Estimates, from a fitted model

Columns: ML-estimated bulk modulus B [GPa]; ML-estimated formation energy [eV/atom]; ML-estimated total thermal conductivity [W/(m K)]; ML-estimated Knoop hardness [GPa]; ML-estimated Debye temperature [kelvin]
LuIrF6: 19.3, -2.84, 1.80, 3.58, 220
Mg$_{0.997}$Al$_{1.99}$Cr$_{0.01}$Sr$_{0.003}$O$_{4}$: 198, -3.42, 13.3, 14.5, 870
Cd$_{0.9}$Zn$_{0.1}$GeAs$_{2}$: 68, -0.13, 4.17, 4.81, 250
LaBaSb3: 44.3, -1.06, 1.46, 2.72, 200
Eu1 Ni4 Sb12: 81, -0.31, 8.2, 4.46, 250
Be$_{2}$Si$_{0.7}$Ge$_{0.3}$O$_{4}$ [R$\bar{3}$]: 193, -3.00, 12.6, 14.6, 870
Ca4Ge2B2O11: 115, -2.91, 3.78, 8.6, 550
fergusonite erbium orthoniobate: 182, -3.46, 2.99, 5.6, 430
Cu4 Fe1 Pd1: 152, -0.03, 59, 3.53, 320
Pd2FeB: 198, -0.26, 20.8, 6.5, 320
trisilver arsenide: 86, 0.03, 20.9, 1.52, 190
Ga4 Ta5: 188, -0.30, 15.2, 10.1, 340
Br1 Sn1 [P6$_{3}$/mmc]: 20.7, -0.61, 0.97, 0.67, 140
Zr$_{0.08}$Ti$_{0.92}$N$_{0.96}$ [Fm$\bar{3}$m]: 295, -1.79, 49.2, 20.7, 810
Cl4 O28 W8 Zr3: 57, -2.43, 2.85, 4.65, 280
tristrontium dibismuthide: 33.6, -0.99, 1.02, 1.15, 160
La$_{0.33}$Ti$_{1.67}$O$_{2.28}$N$_{0.66}$: 187, -2.96, 2.97, 11.0, 610
Br4 Ce1 O12 [P4$_{2}$/n]: 28.1, -0.53, 1.69, 2.35, 240
LiNi$_{0.81}$Fe$_{0.19}$PO$_{4}$: 95, -2.30, 3.58, 6.3, 600
Br3 In1 O9: 24.7, -0.30, 1.75, 2.31, 230
Sm3Ge2ClO8: 116, -3.01, 2.29, 5.7, 380
Mg1.2Sr1.8MnTe4: 36.0, -1.31, 1.15, 1.72, 200
Ni$_{1.15}$Sc$_{1.85}$O$_{4}$: 178, -2.99, 6.2, 10.0, 530
Ni0.95Sn0.05GeF6: 29.9, -2.54, 3.81, 3.67, 400
Sm0.03Ce0.97: 20.7, -0.08, 8.9, 0.291, 140
Rb$_{1.06}$Na$_{0.94}$MgC$_{2}$O$_{6}$: 53, -2.14, 1.92, 3.19, 420
La2 O5 Zr1 [P2$_{1}$/c]: 128, -3.83, 3.20, 7.5, 420
Cd$_{0.9}$Be$_{0.1}$S: 63, -0.80, 3.99, 1.51, 230
Ag1 Bi1 Nb1: 93, 0.05, 4.62, 2.44, 170
C1 Se1 Ti2: 172, -1.21, 21.2, 7.0, 620
La3 Ru12 Si7: 179, -0.64, 9.9, 9.4, 380
Br1 O1 Tb1: 47.8, -3.27, 3.14, 2.82, 240